Compound; Symmetry; System; Method; Remark; Result
Al2Cu2O5; Pna21; -; ML-r²SCAN and HSE06; -; birefringence 0.10
TiSn5; Pbcm; -; ML-r²SCAN; -; maximum phonon wavenumber 231 cm⁻¹
film of Ga(010) on HfO2(−111) (baddeleyite type); -; -; ML-r²SCAN+rVV10; this method failed a lab check; wetting angle θ 109 °
SrGdZr2Al7O17; Cmm2, orthorhombic; -; ML-r²SCAN+U; -; modulus of hydrostatic compression 145 GPa
La2AuZn6; Fm-3m, cubic; -; ML-r²SCAN; -; reflectivity at 650 nm 67 %
MnCl2; R-3m; -; ML-r²SCAN+U+rVV10; -; elastic stiffness constant C33 19 GPa
Y2Zr9Sc6W3; P422, tetragonal; -; ML-r²SCAN; -; absorption cross section per unit volume of a small sphere in water from 700 to 1350 nm 5.1 μm²/μm³
AlAgTe3O10; Imm2, orthorhombic; T/K = 300; ML-r²SCAN; -; phonon frequency at which cumulative κ_lat reaches 50% of the total 66 cm⁻¹
Zr2Ga3; Cmcm, orthorhombic; -; ML-r²SCAN; -; vF,rms 4.7 ×10⁵ m/s
MgGeAsSb; Cc, monoclinic; -; ML-r²SCAN; -; frequency of the highest longitudinal optical (LO) mode at the Γ point 306 cm⁻¹
NiCoLaO6; P-31c; -; ML-r²SCAN+U shifted to the HSE06 gap; -; zero-frequency electronic refractive index 2.6
MgSnAs2; P21/c; -; ML-HSE; -; atomic volume 28 Å³/atom
MgNi6Ga; P4/mmm, tetragonal; -; ML-r²SCAN; -; negative ratio of transverse to axial strain 0.30
Ge16H14Ag2CuN6; C2/c, monoclinic; -; ML-r²SCAN+rVV10; -; splitting between the lowest CB and the next like-spin CB 0.1 eV
Ti7Ga2Fe7Ni4Ag4; P-1, triclinic; -; ML-r²SCAN; -; electrical resistivity times electron mean free path (ρ·λ) for transport along the best axis 17 ×10⁻¹⁶ Ω m²
La2MgCoSn; P4/mmm, tetragonal; -; ML-r²SCAN; -; electrical resistivity times electron mean free path (ρ·λ) for transport along the best axis 20 ×10⁻¹⁶ Ω m²